Machine-learning estimates, not calculations

- Ibam Ba2ZnSb2(010) on P-421m BaSe3(001): ML-estimated r²SCAN+rVV10 work of separation 0.82 J/m²
- P63/mmc Hf(10-11) on I41/amd Sn(110): ML-estimated r²SCAN+rVV10 work of separation 2.78 J/m²
- trigonal dititanium oxide (101̄0) on a cubic Co₂MnSi (211) substrate: ML-estimated r²SCAN+rVV10 work of separation 4.3 J/m²
- orthorhombic trinickel boride (010) on a η′-Cu₆Sn₅ (110) substrate: ML-estimated r²SCAN+rVV10 work of separation 3.71 J/m²